Machine-learning estimates, not calculations

crystal, space group, case, theory, migration barrier [eV]
rhombohedral Al2O3, R-3c, "migration of the P_O–V_O pair, corundum, +3 charge state", estimated r²SCAN, 2.56
tetragonal SrTiO3, I4/mcm, "diffusion of interstitial W, tetragonal, +4 charge state", estimated r²SCAN, 2.56
Y3Al5O12, Ia-3d, "Cr migration by the interstitial mechanism, garnet, charge +3", estimated HSE06, 1.08
Ti, P63/mmc, "I migration by the vacancy mechanism, hcp, on Ti's site, paired with a vacancy of Ti", surrogate r²SCAN, 0.86
tetragonal ZrSiO4, I4_1/amd, "diffusion of interstitial C, zircon-type, neutral", surrogate r²SCAN, 1.86
hexagonal SiC, P6_3mc, "diffusion of interstitial Sn, 4H, +1 charge state", ML-estimated HSE06, 3.12
Cu2O, Pn-3m, "Fe migration by the interstitial mechanism, cuprite, charge +2", surrogate HSE06, 0.66
GaN, -, "diffusion of interstitial W, +4 charge state", ML-estimated r²SCAN, 1.46
GaSb, -, "migration of the Sn_Ga–V_Ga pair, +2 charge state", ML-predicted r²SCAN, 1.9
MgO, -, "migration of the P_O–V_O pair, +3 charge state", ML-predicted r²SCAN, 2.47
monoclinic ZrO2, P2_1/c, "diffusion of interstitial Zn, monoclinic, neutral", ML-predicted r²SCAN, 2.24
CdTe, -, "diffusion of interstitial Ta, +2 charge state", ML-r²SCAN, 1.2
hexagonal BeO, P6_3mc, "migration of the Sr_Be–V_Be pair, wurtzite, -2 charge state", estimated r²SCAN, 2.39
Ge, -, "diffusion of interstitial Hf, neutral", estimated r²SCAN, 1.75
AlAs, -, "migration of the N_As–V_As pair, -1 charge state", ML-predicted r²SCAN, 2.56
trigonal La2O3, P-3m1, "migration of the Ga_O–V_O pair, hexagonal, +1 charge state", ML-r²SCAN, 2.36
ZnTe, -, "diffusion of interstitial Pt, +2 charge state", ML-r²SCAN, 0.79
ZrN, Fm-3m, "Zn migration by the vacancy mechanism, rock-salt, on N's site, paired with a vacancy of N", ML-r²SCAN, 3.67
rhombohedral YOF, R-3m, "diffusion of interstitial Si, rhombohedral, +4 charge state", ML-estimated r²SCAN, 2.28
SiGe, F-43m, "Zr migration by the interstitial mechanism, ordered zinc-blende, charge +2", ML-estimated r²SCAN, 1.95
tetragonal TiO2, I4_1/amd, "diffusion of interstitial Sb, anatase, +3 charge state", estimated HSE06, 1.6
cubic C, Fd-3m, "diffusion of interstitial Cd, diamond-cubic, +2 charge state", estimated HSE06, 2.87
cubic BN, F-43m, "diffusion of interstitial Au, zinc-blende, +1 charge state", surrogate r²SCAN, 1.42
rhombohedral LiTaO3, R3c, "diffusion of interstitial Au, rhombohedral, +1 charge state", estimated r²SCAN, 1.29